- Sr2CdSnS4 in I-42m: ML-r²SCAN+rVV10 bulk modulus B_0 47 GPa
- La5O2NS4 in C2/m, Ag atom occupying a N lattice site: ML-r²SCAN with HSE06 band edges (remark: further charges may be stable) (0/1-) charge transition level above the VBM 1.7 eV
- Ti2GaC(0001) on Ir2P(111): ML-r²SCAN+rVV10 (remark: this method failed a lab check) work of separation W_sep 5.0 J m⁻²
- Hf2N2O in Immm: ML-r²SCAN+rVV10 direction-averaged phonon thermal conductivity of the isotopically pure crystal at 300 K from the Boltzmann transport equation with r2SCAN 24 W/(m·K)
- a-Si0.72B0.2P0.08: ML-r²SCAN (remark: a learned potential made the glass; the modulus is about 15% above a fully relaxed glass's) Young's modulus (Y) 101 GPa
- CsRbK2Sb2O5 in Cm, K–Sb antisite pair, charge: 0: ML-r²SCAN+U swap energy ΔE_swap for two nearby atoms 1.7 eV
- a-Ge0.8Ti0.2O2: ML-r²SCAN+rVV10 (remark: a learned potential made the glass) density (d) 3.6 g cm⁻³
- amorphous Si44Te34Se22: ML-r²SCAN+rVV10 (remark: a learned potential made the glass) ΔE_form -0.1 eV per atom
- Mg4Pt2Ag (01-12) surface in R-3m: ML-r²SCAN γ_surf 1.1 J m⁻²
- TmNiAl4 in Imma: ML-r²SCAN (remark: 4f levels left out) predicted electronic band gap 0.0 eV
- Cr(110) on PtSi(111) (MnP structure): ML-r²SCAN+rVV10 (remark: this method failed a lab check) work of separation W_sep 3.7 J m⁻²
- HfV2MoO10 (101) surface in P4/n: an ML model of the study of adsorption in HSE06+D4 (starting from r²SCAN+rVV10's structures) E_ads(H) from HSE06+D4 -1.0 eV